Surrogate-model predictions

crystal, method, remark, separation work [J m-2]
R-3c LaCuO3(01-12) on P42/mnm CrO2(101), ML-estimated r2SCAN+rVV10, -, 3.52
cubic Ir3Ge7(110)/rhombohedral B6P(10-11) junction, ML-estimated r2SCAN+rVV10, this method failed a lab check: work of separation, 2.45